Values estimated by a neural network for materials that may not exist

* AgGaTeSe (Cc), F at the Ag position, in the growth that favours it most: ML-r2SCAN+rVV10 with HSE06 band edges (remark: further charges may be stable) defect formation energy at the valence band maximum (q = +1) 1.49 eV
* TlNdSe₂ (R3̄m), Se vacancy, in the growth that favours it most: ML-r2SCAN+rVV10 with HSE06 band edges (remark: further charges may be stable) defect formation energy at the valence band maximum (q = +1) 2.16 eV
* ordered Ca₃BiAs₀.₅P₀.₅ (P2₁/c), Y at the Ca position, in the growth that favours it most: ML-r2SCAN+rVV10 with HSE06 band edges (remark: further charges may be stable) defect formation energy at the valence band maximum (q = +1) 0.02 eV
* YAgTe₂ (P4̄2₁m), interstitial H atom, in the growth that favours it most: ML-r2SCAN+rVV10 with HSE06 band edges (remark: further charges may be stable) defect formation energy at the valence band maximum (q = +1) 1.32 eV
* Zn4TeSe3 (R3m), interstitial H, in the growth that favours it most: ML-r2SCAN+rVV10 with HSE06 band edges (remark: further charges may be stable) defect formation energy at the valence band maximum (q = +1) 1.57 eV
* K5Na3Mo4O16 (P1), interstitial H, in the growth that favours it most: ML-r2SCAN with HSE06 band edges (remark: further charges may be stable) defect formation energy at the valence band maximum (q = +1) -2.48 eV
* BaHf₇N₁₀ (Pc), Mn at the Ba position, in the growth that favours it most: ML-r2SCAN with HSE06 band edges (remark: further charges may be stable) defect formation energy at the valence band maximum (q = +1) 0.93 eV
* Ca₂B₄Se₁₃ (Pmn2₁), N at the Se position, in the growth that favours it most: ML-r2SCAN with HSE06 band edges (remark: further charges may be stable) defect formation energy at the valence band maximum (q = +1) 2.75 eV
* ordered Cd₀.₅Mg₀.₅O (Pna2₁), O antisite on the Mg site, in the growth that favours it most: ML-r2SCAN with HSE06 band edges (remark: further charges may be stable) defect formation energy at the valence band maximum (q = +1) 3.15 eV
* K₂Ag₄Se₃ (C2/m), Se antisite on the Ag site, in the growth that favours it most: ML-r2SCAN+rVV10 with HSE06 band edges (remark: further charges may be stable) defect formation energy at the valence band maximum (q = +1) 1.17 eV
* CaMg₃TiN₄ (Cm), Ca vacancy, in the growth that favours it most: ML-r2SCAN with HSE06 band edges (remark: further charges may be stable) defect formation energy at the valence band maximum (q = +1) 4.20 eV
* HfPtSi (F4̄3m), Si vacancy, in the growth that favours it most: ML-r2SCAN+rVV10 with HSE06 band edges (remark: further charges may be stable) defect formation energy at the valence band maximum (q = +1) 3.11 eV
* HfOSe (P4/nmm), W at the Hf position, in the growth that favours it most: ML-r2SCAN with HSE06 band edges (remark: further charges may be stable) defect formation energy at the valence band maximum (q = +1) 2.04 eV
* SmOF (R-3m), interstitial H, in the growth that favours it most: ML-r2SCAN with HSE06 band edges (remark: further charges may be stable) defect formation energy at the valence band maximum (q = +1) -1.73 eV
* RuP4 (P-1), O on P's site, in the growth that favours it most: ML-r2SCAN with HSE06 band edges (remark: further charges may be stable) defect formation energy at the valence band maximum (q = +1) 1.29 eV
* cubic zinc telluride, In at the Zn position, in the growth that favours it most: ML-r2SCAN with HSE06 band edges (remark: further charges may be stable) defect formation energy at the valence band maximum (q = +1) -0.65 eV
* La₂MgPtO₆ (P2₁/c), Pt antisite on the La site, in the growth that favours it most: ML-r2SCAN with HSE06 band edges (remark: further charges may be stable) defect formation energy at the valence band maximum (q = +1) 1.71 eV
* ordered CdTe₀.₂₅Se₀.₇₅ (Pmm2), H at the Se position, in the growth that favours it most: ML-r2SCAN+rVV10 with HSE06 band edges (remark: further charges may be stable) defect formation energy at the valence band maximum (q = +1) 1.30 eV
* MgGeTe₂ (P4̄m2), Te interstitial, in the growth that favours it most: ML-r2SCAN+rVV10 with HSE06 band edges (remark: further charges may be stable) defect formation energy at the valence band maximum (q = +1) 1.40 eV
* ordered AgAlTe₁.₅S₀.₅ (C2), F at the S position, in the growth that favours it most: ML-r2SCAN+rVV10 with HSE06 band edges (remark: further charges may be stable) defect formation energy at the valence band maximum (q = +1) 0.88 eV
* Na₃NbSe₄ (P4̄3m), N at the Se position, in the growth that favours it most: ML-r2SCAN+rVV10 with HSE06 band edges (remark: further charges may be stable) defect formation energy at the valence band maximum (q = +1) 2.80 eV
* Ba₂Zn₃Se₅ (I4̄m2), Ba vacancy, in the growth that favours it most: ML-r2SCAN+rVV10 with HSE06 band edges (remark: further charges may be stable) defect formation energy at the valence band maximum (q = +1) 1.91 eV
* MgIn₂SnAs₄ (I4̄2m), Se at the As position, in the growth that favours it most: ML-r2SCAN+rVV10 with HSE06 band edges (remark: further charges may be stable) defect formation energy at the valence band maximum (q = +1) 0.03 eV